| formula | space group | case | theory | remark | ε(0/+) − Ev [eV] |
|---|---|---|---|---|---|
| LiRe3Se4Cl2 | #2 | vacant selenium site (Va_Se) | ML-HSE | further charges may be stable | 0.48 |
| Li3Mg3P2S8 | P1 | Y on Li's site | ML-r2SCAN with HSE06 band edges | further charges may be stable | 1.97 |